P6/mmm VB2(10-11) on P-4m2 AlInP2(001) [zincblende (100)] by ML-r2SCAN+rVV10 with HSE06 band edges (remark: this method failed a lab check) => n-SBH 1.11 eV
SrCl2 (110)/trigonal Pr2O3 (01-11) by ML-r2SCAN+rVV10 (remark: this method failed a lab check) => separation work 0.69 J/m²
CsGdTe2 (R-3m, No. 166) by ML-r2SCAN+rVV10 => average electron effective mass 0.54 m_e
BaSr4Ni5O15 (Cmmm, No. 65) by ML-HSE06 => predicted Eg 0.57 eV
Bi (01-12)/AlAs (110) by ML-r2SCAN+rVV10 (remark: this method failed a lab check) => separation work 0.48 J/m²
(2 0 1) Sc15VRu8OsAu7 surface (Cm, No. 8) by ML-r2SCAN => surface energy γ 1.76 J/m²
amorphous SiO2/HfO2 with a mixed-oxide dipole layer (75% Lu, 25% Gd) by ML-r2SCAN (remark: a learned potential made the glass; this method failed a lab check; the HfO2 is largely crystalline) => ΔVt -0.292 V
TiVO4 (I41md) by ML-r2SCAN, quasi-harmonic to first order => mean linear thermal expansion coefficient at 300 K from r2SCAN 8.7 ppm/°C
Rb3LaGe4 (Pmmn, No. 59) by ML-r2SCAN => high-frequency dielectric constant ε∞ (r2SCAN) 8.3
Hf9Zr6Ti15Ni3Sb10Au2 (P-62m, No. 189) by ML-r2SCAN => plasma frequency ωp 2.09 eV
iridium oxide (Pa-3, No. 205), neutral point defect Va_Ir, Ir-rich chemical potentials by ML-r2SCAN => formation energy E_f 3.57 eV
Hf2TiN2 (C2/m, No. 12) by ML-r2SCAN => room-temperature resistivity 36.3 uOhm cm